Estimates, from a fitted model

Columns: ML-estimated enthalpy of formation from the elements [eV per atom]; ML-estimated coefficient of thermal conductivity [W m⁻¹ K⁻¹]
Mg0.85Al0.15O [Fm-3m], -3.2 13
CBr2, 0.12 2.7
InSnNi₂, -0.25 37
Ga₂HfCa, -0.52 17
Ag₄CdF₆, -1.4 0.78
Ta₂.₃₉Ti₀.₆₁O₆, -3.0 2.3
ZnW₀.₂₅Mo₀.₇₅O₄, -2.0 2.1
IrAs, -0.33 11
RbBCl₄, -1.6 0.9
Pb₅Ga₄, 0.01 14
Hf₂Cs₆O₇, -2.5 1.0
CuAsO₄.₈S₀.₇H₄, -1.0 1.5
FeNaB₂O₅, -2.3 6.0
HPb₂, 0.13 18
Zn₂Mn, -0.09 25
CaH₃, -0.47 6.6